Estimates for ideal, clean interfaces

Formula & Method & Remark & Result \\
\hline
antifluorite Na$_2$Te (110) with a monoclinic Cu$_2$SiS$_3$ (010) overlayer & surrogate r2SCAN+rVV10 & - & ideal work of separation (W$_{sep}$) 0.59 J/m² \\
cubic K$_2$SnCl$_6$ (110) with a rhombohedral GaF$_3$ (10$\bar{1}$4) overlayer & surrogate r2SCAN+rVV10 & - & ideal work of separation (W$_{sep}$) 0.6 J/m² \\
D022 NbGa$_3$ (112) with a tetragonal Ta$_5$Si$_3$ (101) overlayer & surrogate r2SCAN+rVV10 & - & ideal work of separation (W$_{sep}$) 3.55 J/m² \\
cubic LuNiSb (100) with a cubic YH$_2$ (111) overlayer & surrogate r2SCAN+rVV10 & this method failed a lab check: work of separation & ideal work of separation (W$_{sep}$) 1.5 J/m² \\
hexagonal K$_3$As (10$\bar{1}$0) with an InSe (0001) [P6$_3$/mmc] overlayer & surrogate r2SCAN+rVV10 & - & ideal work of separation (W$_{sep}$) 0.31 J/m² \\
trigonal SnS$_2$ (0001) with a tetragonal MnIr (110) overlayer & surrogate r2SCAN+rVV10 & this method failed a lab check: work of separation & ideal work of separation (W$_{sep}$) 2.47 J/m² \\
I4/mmm NbGa3(101) on I4/mcm Ta2B(211) & surrogate r2SCAN+rVV10 & - & ideal work of separation (W$_{sep}$) 3.89 J/m² \\
orthorhombic NiSi (001) with a hexagonal Be (10$\bar{1}$0) overlayer & surrogate r2SCAN+rVV10 & - & ideal work of separation (W$_{sep}$) 3.04 J/m² \\
Im-3m Nb(100) on P213 RhSi(111) & surrogate r2SCAN+rVV10 & - & ideal work of separation (W$_{sep}$) 4.71 J/m² \\
fcc Rh (110) with a tetragonal Y$_2$BiO$_2$ (001) overlayer & surrogate r2SCAN+rVV10 & - & ideal work of separation (W$_{sep}$) 3.41 J/m² \\
foordite SnNb$_2$O$_6$ (001) with a trigonal SrMg$_2$Sb$_2$ (10$\bar{1}$1) overlayer & surrogate r2SCAN+rVV10 & - & ideal work of separation (W$_{sep}$) 1.07 J/m² \\
monoclinic Ni$_3$Sn$_4$ (100) with an AlB2-type YbSi$_2$ (11$\bar{2}$0) overlayer & surrogate r2SCAN+rVV10 & - & ideal work of separation (W$_{sep}$) 2.74 J/m² \\
orthorhombic LaInO$_3$ (100) with an orthorhombic SrZrO$_3$ (001) overlayer & surrogate r2SCAN+rVV10 & - & ideal work of separation (W$_{sep}$) 2.85 J/m² \\
cubic CuBr (110) with a B$_{27}$-TiB (101) overlayer & surrogate r2SCAN+rVV10 & this method failed a lab check: work of separation & ideal work of separation (W$_{sep}$) 2.48 J/m² \\
cubic LaRh$_2$ (100) with a hexagonal Hf$_5$Si$_3$ (10$\bar{1}$0) overlayer & surrogate r2SCAN+rVV10 & - & ideal work of separation (W$_{sep}$) 4 J/m² \\
Mg (0001)–Li$_3$PO$_4$ (110) interface & surrogate r2SCAN+rVV10 & this method failed a lab check: a work of adhesion's change between two substrates & separation work 0.39 J/m² \\
tetragonal Ca$_4$Sb$_2$O (001) with a hexagonal WC (10$\bar{1}$0) overlayer & surrogate r2SCAN+rVV10 & this method failed a lab check: work of separation & ideal work of separation (W$_{sep}$) 1.21 J/m² \\
zinc-blende AlSb (111)A with a trigonal Ni$_2$In$_3$ (0001) overlayer & surrogate r2SCAN+rVV10 & this method failed a lab check: work of separation & ideal work of separation (W$_{sep}$) 1.44 J/m² \\
Fm-3m HoS(100) on I-42d ZnGeP2(110) & surrogate r2SCAN+rVV10 & this method failed a lab check: work of separation & ideal work of separation (W$_{sep}$) 1.26 J/m² \\
monoclinic Ga$_2$O$_3$ (100) with a WC-type MoP (10$\bar{1}$1) overlayer & surrogate r2SCAN+rVV10 & this method failed a lab check: work of separation & ideal work of separation (W$_{sep}$) 1.16 J/m² \\
thortveitite-type In$_2$Si$_2$O$_7$ (110) with a cubic V$_3$Ge (110) overlayer & surrogate r2SCAN+rVV10 & this method failed a lab check: work of separation & ideal work of separation (W$_{sep}$) 2.96 J/m² \\
rhombohedral GeTe (11$\bar{2}$0) with a tetragonal MnIr (112) overlayer & surrogate r2SCAN+rVV10 & this method failed a lab check: work of separation & ideal work of separation (W$_{sep}$) 2.28 J/m² \\
cubic MgAl$_2$O$_4$ (110) with a rhombohedral SrCN$_2$ (01$\bar{1}$2) overlayer & surrogate r2SCAN+rVV10 & - & ideal work of separation (W$_{sep}$) 1.14 J/m² \\
cubic CsH (110) with a rock-salt NiO (100) overlayer & surrogate r2SCAN+rVV10 & - & ideal work of separation (W$_{sep}$) 0.51 J/m² \\
β-Mo$_2$N (001) with a hexagonal YGa$_2$ (0001) overlayer & surrogate r2SCAN+rVV10 & - & ideal work of separation (W$_{sep}$) 2.54 J/m² \\
cubic PbTiO$_3$ (100) with a cubic TiIr$_3$ (111) overlayer & surrogate r2SCAN+rVV10 & this method failed a lab check: work of separation & ideal work of separation (W$_{sep}$) 1.91 J/m² \\
PbFCl-type LaSF (001) with a tetragonal Sr$_2$Nb$_5$O$_9$ (001) overlayer & surrogate r2SCAN+rVV10 & this method failed a lab check: work of separation & ideal work of separation (W$_{sep}$) 1.39 J/m² \\
rhombohedral Sb (0001) with a tetragonal MoSi$_2$ (110) overlayer & surrogate r2SCAN+rVV10 & - & ideal work of separation (W$_{sep}$) 1.71 J/m² \\
Fm-3m Co2MnAl(100) on I-42d AgGaS2(101) & surrogate r2SCAN+rVV10 & this method failed a lab check: work of separation & ideal work of separation (W$_{sep}$) 2.12 J/m² \\
cubic FeRh (100) with an orthorhombic YSi (010) overlayer & surrogate r2SCAN+rVV10 & - & ideal work of separation (W$_{sep}$) 2.91 J/m² \\
tetragonal Sn (110) with a tetragonal Zr$_2$Si (211) overlayer & surrogate r2SCAN+rVV10 & - & ideal work of separation (W$_{sep}$) 2.3 J/m² \\
Chevrel-phase Mo$_3$Te$_4$ (10$\bar{1}$1) with an orthorhombic HfSi$_2$ (001) overlayer & surrogate r2SCAN+rVV10 & - & ideal work of separation (W$_{sep}$) 1.15 J/m² \\